However they are worded, all statements below give machine-learned estimates of the named method's results, not calculations or measurements. Some random noise has been added.

Checked the ML-estimated r2SCAN segregation energy (dopant energy at the best interface site minus that inside the semiconductor) for an extra F atom between lattice sites at the buried interface of Ca-covered SiGe(100) (remark: an idealized interface) and got about -4.13 eV.
With ML-estimated r2SCAN, the interface segregation energy for the Se_Si substitutional defect at the junction of LaGe and Si(110) (remark: an idealized interface) is about -2.8 eV.
The ML-estimated r2SCAN prediction for the segregation energy per dopant atom of a substitutional B atom at the junction of Y2Zr2O7 and Si3Ge(001) (remark: an idealized interface; a learned potential made the glass) is -0.24 eV.
The interfacial segregation energy for an interstitial Au atom at the junction of Al0.6Hf0.4O1.7 and SiGe(100) (remark: an idealized interface; a learned potential made the glass), according to ML-estimated r2SCAN, is -1.64 eV.
For the segregation energy of the SrSi (relaxed from COD 1538529)/Ge(100) interface with Mo at an interstitial site (remark: an idealized interface), ML-estimated r2SCAN yields -2.11 eV.
For a system consisting of interstitial Ru at the interface of Si(100) with an overlayer of Sc0.6La0.4O1.5 (remark: an idealized interface; a learned potential made the glass), the ML-estimated r2SCAN segregation energy (energy change on moving the dopant from inside the semiconductor to its most stable interface site) is -0.2 eV.
